# Surrogate-model predictions for materials that may not exist

formula	symmetry	system	theory	heat of solution from its element [eV]
Al	P63/mmc, hexagonal	isolated Mo solute atom	ML-r²SCAN	-0.7